amorphous Ge16Se84 | ML-r²SCAN+rVV10 (remark: a learned potential made the glass) | modulus of elasticity in tension 12 GPa
amorphous GeS (atomic ratio Ge:S = 54:46) | ML-r²SCAN+rVV10 (remark: a learned potential made the glass) | modulus of elasticity in tension 40 GPa
amorphous LaGeTe (atomic ratio La:Ge:Te = 9:19:72) | ML-r²SCAN+rVV10 (remark: a learned potential made the glass) | modulus of elasticity in tension 22 GPa
amorphous Hf–Zr–La–O (14 at.% Hf, 10.9 at.% Zr, 10.2 at.% La and 65 at.% O) | ML-r²SCAN+rVV10 (remark: a learned potential made the glass) | modulus of elasticity in tension 118 GPa
amorphous Al–Y–O–N (24.2 at.% Al, 19 at.% Y, 40.3 at.% O and 16.4 at.% N) | ML-r²SCAN+rVV10 (remark: a learned potential made the glass) | modulus of elasticity in tension 132 GPa
amorphous GeAsSe (atomic ratio Ge:As:Se = 50:6:44) | ML-r²SCAN+rVV10 (remark: a learned potential made the glass) | modulus of elasticity in tension 34 GPa
amorphous Te–Ti–Ge–O (19.7 at.% Te, 10.7 at.% Ti, 3 at.% Ge and 66.7 at.% O) | ML-r²SCAN+rVV10 (remark: a learned potential made the glass) | modulus of elasticity in tension 58 GPa
amorphous GeSbS (atomic ratio Ge:Sb:S = 47:7:46) | ML-r²SCAN+rVV10 (remark: a learned potential made the glass) | modulus of elasticity in tension 37 GPa
amorphous Ti–Y–Ba–O (17.9 at.% Ti, 12.2 at.% Y, 8 at.% Ba and 62 at.% O) | ML-r²SCAN+rVV10 (remark: a learned potential made the glass) | modulus of elasticity in tension 87 GPa
amorphous C91Si9 at 3.235 g/cm³ | ML-r²SCAN+rVV10 (remark: a learned potential made the glass) | modulus of elasticity in tension 619 GPa
amorphous SbTeS (atomic ratio Sb:Te:S = 64:26:10) | ML-r²SCAN+rVV10 (remark: a learned potential made the glass) | modulus of elasticity in tension 26 GPa
amorphous Nb71La22P7 oxide | ML-r²SCAN+rVV10 (remark: a learned potential made the glass) | modulus of elasticity in tension 67 GPa
amorphous Bi–Mg–La–O (32.1 at.% Bi, 8.3 at.% Mg, 1.2 at.% La and 58.3 at.% O) | ML-r²SCAN+rVV10 (remark: a learned potential made the glass) | modulus of elasticity in tension 48 GPa
amorphous Hf–Nb–Ge–O (18.7 at.% Hf, 6.8 at.% Nb, 6.8 at.% Ge and 67.8 at.% O) | ML-r²SCAN+rVV10 (remark: a learned potential made the glass) | modulus of elasticity in tension 110 GPa
amorphous Ti–Ta–In–O (13.8 at.% Ti, 10.9 at.% Ta, 8.2 at.% In and 67.1 at.% O) | ML-r²SCAN+rVV10 (remark: a learned potential made the glass) | modulus of elasticity in tension 105 GPa
amorphous NiCrB (atomic ratio Ni:Cr:B = 67:5:28) | ML-DFT (r2SCAN) (remark: a learned potential made the glass; the modulus is about 15% above a fully relaxed glass's) | modulus of elasticity in tension 150 GPa